Wherever a method is named below, the value is a machine-learned estimate of what it would give, not a calculation or measurement. Some random noise has been added.

Applied to the 1NN complex of the Sc-on-Y substitution with P at a site normally held by O in Y2O3 (Ia-3), ML-predicted HSE06 gives the pair dissociation energy (energy needed to split the neutral pair into isolated neutral defects) as 1.17 eV.
Our ML-predicted r2SCAN estimate of the bulk-to-interface segregation energy for As on the Si sublattice at the Os/Si(110) interface (remark: an idealized interface) is about -0.64 eV.
For substitutional B on the Si site at the interface that SiGe3(001) forms with amorphous ZrO1.71N0.19 (remark: an idealized interface; a learned potential made the glass), the minimum segregation energy (interface minus semiconductor interior, at the most favourable site) expected from ML-predicted r2SCAN is about 0.0 eV.
ML-predicted HSE06 pair dissociation energy (energy needed to split the neutral pair into isolated neutral defects) for substitutional La on the Ge site and a substitutional Zn atom in adjacent positions in the germanium lattice: about 1.1 eV.
If you need the total complex binding energy (summed formation energies of the neutral constituents minus that of the neutral cluster) for a monovacancy with three Si and one N substituted in its first shell in germanium, ML-predicted HSE06 gives about 1.4 eV.
